Machine-learning estimates (not calculations):

When a neutral Vac_S center in orthorhombic BaBiCuS3 in Cmcm (S-rich conditions) is calculated with ML-r2SCAN+rVV10, the E_f is 2.36 eV.